Surrogate-model predictions

Task: estimate the ML-predicted r2SCAN+rVV10 result for orthorhombic ScAlO3(001) with a cubic HfO2(110) overlayer.
Answer: interfacial work of separation 2.3 J m⁻²